Rough figures, taken from calculations and perturbed at random

GaN, interstitial Ar (Ar_i) diffusion, net charge 0 by approximate r2SCAN meta-GGA => energy barrier for migration within the (0 0 1) plane 1.2 eV